Q: What does ML-r²SCAN+rVV10 give for Ga2Ba3Sb4 in Pnma, orthorhombic?
A: The CB1–CB2 separation is 0.00 eV.

Q: What does ML-r2SCAN give for ZnInO2F in P4mm, tetragonal?
A: The density-of-states mass md* for holes is 4.1 m_e.

Task: estimate the ML-HSE06+D3 result for AlAs15I48 in Cm, monoclinic.
Answer: ρ 5.23 g/cc

Task: estimate the ML-r²SCAN+U shifted to the HSE06 gap result for Ru3Co3Li4Na8O18 in C2, monoclinic.
Answer: direct absorption edge (α = 1 μm⁻¹) 2.64 eV